# Surrogate-model predictions for real and hypothetical materials (not simulated directly)

SrGeP2 (Pmc2_1); ML-r²SCAN (remark: without LO-TO splitting); maximum zone-center phonon frequency (no LO-TO splitting): 401 cm^-1